Machine-learning estimates, not calculations

Q: What does ML-estimated r2SCAN+rVV10 give for a LaZn(110)/Al(110) stack?
A: The ideal work of separation (W_sep) is 2 J/m2.

Q: What does ML-estimated r2SCAN+rVV10 give for I-4 ZnAl2Te4(100) on P-1 Nb2Se9(001)?
A: The ideal work of separation (W_sep) is 0.3 J/m2.

Task: estimate the ML-estimated r2SCAN+rVV10 result for a BaAg2(011)/WTe2(001) stack.
Answer: ideal work of separation (W_sep) 0.8 J/m2

Q: What does ML-estimated r2SCAN+rVV10 give for a hexagonal La(0001)/hexagonal Co(0001) stack?
A: The ideal work of separation (W_sep) is 3.3 J/m2.